formula, space group, system, theory, remark, result
(110)-oriented CuAgS4 surface, "P2/c, monoclinic", from the bulk band edges, ML-r2SCAN, -, VBM depth below vacuum 5.18 eV
SnTi3O8, "Cmmm, orthorhombic", -, ML-r2SCAN+U, -, elastic shear modulus 113 GPa
lanthanum aluminate, "Pnma, orthorhombic", oxygen vacancy, ML-r2SCAN with HSE06 band edges, further charges may be stable, transition level ε(0/+) measured from the VBM 3.99 eV
InZn2NaTe4, "P1, triclinic", -, ML-r2SCAN+rVV10, -, estimated E_gap 1.56 eV
Fm-3m Al(111)/Pnma Sb2Se3(100) stack, -, -, ML-r2SCAN+rVV10 with HSE06 band edges, this method failed a lab check, Schottky barrier height for electrons 0.33 eV
amorphous Ti44Cu26Hf17La13 oxide, -, -, ML-r2SCAN+rVV10, a learned potential made the glass, per-atom formation energy -3.10 eV atom⁻¹
GaGe3As4, "P4332, cubic", -, ML-r2SCAN, -, effective hole mass 0.73 m₀
TiN(001) on a Nb2O5(111) (B-type pentoxide type) substrate, -, -, ML-r2SCAN+rVV10, this method failed a lab check, work of separation W_sep 1.38 J/m^2